Estimates for ideal, clean interfaces

Im-3m Ta(110) on R-3m SrZrN2(10-14) by ML-estimated r2SCAN+rVV10 (remark: this method failed a lab check: work of separation) -> interface separation energy 1.9 J/m2